Approximate values from a learned model for real and hypothetical materials (not simulated directly):

- a-Se0.65Ge0.21Sb0.14: ML-DFT-HSE06 (remark: a learned potential made the glass) estimated energy gap excluding band tails 2.25 eV